Estimates, from a fitted model

ML-estimated Young's modulus E [GPa]:
Xe₀.₉₈Zn₀.₀₂ 4.1
Nb0.36Ta0.43V0.1995Zr0.0105C 500